| Crystal | Symmetry | Theory | Result |
|---|---|---|---|
| tetragonal Nb₅Cr₂Si₄Pt₂ | #139 | ML-r²SCAN | Poisson ratio 0.282 |
| cubic C(110) covered by hexagonal GaN(101̄0), fit 2 | - | ML-r2SCAN+rVV10 with HSE06 band edges | conduction band offset (GaN relative to C) -2.78 eV |
| triclinic Cs₂CaPu₃O₁₂ | #2 | ML-r²SCAN | formation energy per atom including spin-orbit coupling -2.67 eV per atom |
| monoclinic KRh₅S₈ | #12 | ML-r²SCAN | vibrational Helmholtz free energy at 100 K 40.3 meV per atom |
| Ti4Pd3Pt | Pm | ML-r²SCAN | imaginary part of the interband dielectric function at 2 eV 20.0 |
| WPd6Au | P4/mmm | ML-r²SCAN | product of resistivity and electron mean free path along the most favourable axis 17.7 ×10⁻¹⁶ Ω m² |
| monoclinic Tl₃La₂YSe₆ | #12 | ML-r2SCAN+rVV10 | compressional wave velocity 3.26 km/s |
| NiAgPd3Pt | P-4m2 | ML-r²SCAN | rms electron group velocity at EF 4.66 ×10⁵ m/s |
| Fe3Y2Ge | P63/mmc | ML-r²SCAN | R at λ = 450 nm 50.3 % |
| TiFeRhAl | F-43m | ML-r²SCAN | CIELAB lightness L* 79.2 |
| monoclinic La₄Si₂C | #12 | ML-r²SCAN | Poisson ratio 0.278 |
| tetragonal LaMg₂GaO | #107 | ML-r²SCAN | incompressibility K 74 GPa |